Output of a DFT surrogate for known or invented materials

Compound  Space group  Case  Functional  Remark  Result
orthorhombic Mn5As2Ni  Cmcm, orthorhombic  (100) slab  ML-DFT-r2SCAN  -  work function 4.17 eV
In0.9375Ga0.0625As0.25P0.75/AlAsP (P content 18.75%) heterojunction on a (001) InP substrate  -  -  ML-HSE06 + SOC  this method failed a lab check  electron barrier from the first layer into the second 0.35 eV
NiAs(10-11) [P6_3/mmc] on Al2O3(100) [C2/m]  -  -  ML-r²SCAN+rVV10  this method failed a lab check  work of separation 0.68 J/m²
YSi(001) [Cmcm] on a Cu3VS4(110) [P-43m] substrate  -  -  ML-r²SCAN+rVV10 with HSE06 band edges  this method failed a lab check  electron barrier 0.59 eV